Machine-learning estimates, not calculations

- AgInO₂(01-12) [R-3m]/Ag₂O(100) [Pn-3m] interface: ML-predicted r²SCAN+rVV10 work of separation (WoS) 1.26 J/m2
- Fm-3m InTe(110) on Fm-3m Au(110): ML-predicted r²SCAN+rVV10 work of separation (WoS) 1.38 J/m2
- MoSi₂(001) [I4/mmm]/Y₆WO₁₂(01-12) [R-3] interface: ML-predicted r²SCAN+rVV10 (remark: this method failed a lab check: work of separation) work of separation (WoS) 1.45 J/m2
- Ni(111) [Fm-3m]/YSi₂(001) [I4₁/amd] interface: ML-predicted r²SCAN+rVV10 work of separation (WoS) 3.56 J/m2
- Fm-3m HoN(100) on Cmc21 Cs2S3(010): ML-predicted r²SCAN+rVV10 work of separation (WoS) 0.4 J/m2
- Sb₂S₃(101) [Pnma]/CaCN₂(01-12) [R-3m] interface: ML-predicted r²SCAN+rVV10 work of separation (WoS) 0.36 J/m2
- TaSe₃(10-2) [P2₁/m]/BaTe₂(112) [I4/mcm] interface: ML-predicted r²SCAN+rVV10 (remark: this method failed a lab check: work of separation) work of separation (WoS) 0.4 J/m2
- W(100) [Im-3m]/Mg₂Ge(111) [Fm-3m] interface: ML-predicted r²SCAN+rVV10 (remark: this method failed a lab check: work of separation) work of separation (WoS) 2.47 J/m2